# A fitted model's guesses for known or invented materials (not first-principles results)

ML-r2SCAN gives the (20-1) facet of SnS₂ (P2₁/c, no. 14) (from the bulk band edges) an E_vac − E_VBM of 6.74 eV.